{"formula": "CuAuS", "sg": "Pbcm, #57", "xc": "ML-r2SCAN shifted to the HSE06 gap", "long-wavelength birefringence": 0.5}